# Properties predicted by machine learning for possibly hypothetical materials (not calculations)

Crystal & Space group & Theory & Remark & ω_max(Γ) [1/cm] \\
\hline
SrAl₂H₈ & C2/m & ML-r2SCAN & without LO-TO splitting & 1912 \\
hafnium titanate (HfTiO₄) & I4₁/amd & ML-HSE06 & without LO-TO splitting & 892 \\
RbSbF₆·H₂O & Imma & ML-r2SCAN & without LO-TO splitting & 3544 \\
CrPTeS₃ & C2/m & ML-r2SCAN+rVV10 & without LO-TO splitting & 577 \\